Properties predicted by machine learning for known or invented materials (not first-principles results).

## Ga in Fm-3m, no. 225, isolated Fe solute atom
ML-r²SCAN results
E_sol relative to the pure solute element: 0.26 eV